Machine-learning estimates, not calculations

Pt2B(0001) deposited on WN(10-12)
functional: surrogate r2SCAN+rVV10
work of separation: 4.38 J/m²

Pt2Ge(10-10) deposited on Mo3Ga(110)
functional: surrogate r2SCAN+rVV10
work of separation: 4.67 J/m²

NbGa3(001) deposited on Mo2N(101)
functional: surrogate r2SCAN+rVV10
work of separation: 3.99 J/m²

Fm-3m Fe3Al(100) on P63/mmc Lu(10-10)
functional: surrogate r2SCAN+rVV10
work of separation: 3.64 J/m²

C2/m CoGe(001) on F-43m AlAs(100)
functional: surrogate r2SCAN+rVV10
remark: this method failed a lab check: work of separation
work of separation: 2.74 J/m²

Pm-3m VTc(110) on Fm-3m ThP(100)
functional: surrogate r2SCAN+rVV10
work of separation: 2.99 J/m²

Ni3Se2(10-11) deposited on Ti3AlN(110)
functional: surrogate r2SCAN+rVV10
work of separation: 3.61 J/m²

P4/mmm FePt(101) on Fm-3m LiF(100)
functional: surrogate r2SCAN+rVV10
remark: this method failed a lab check: work of separation
work of separation: 0.45 J/m²

Cu(001) on LaGaO3(100) (orthorhombic perovskite structure)
functional: surrogate r2SCAN+rVV10
remark: this method failed a lab check: a work of adhesion's change between two substrates
work of separation: 1.26 J/m²

HfRu(100) deposited on Co2MnGe(110)
functional: surrogate r2SCAN+rVV10
work of separation: 4.42 J/m²

Cu3Au(111) on Na2O(110) (antifluorite structure)
functional: surrogate r2SCAN+rVV10
remark: this method failed a lab check: a work of adhesion's change between two substrates
work of separation: 1.1 J/m²

Nb3Se4(10-10) deposited on fcc Co(100)
functional: surrogate r2SCAN+rVV10
work of separation: 1.72 J/m²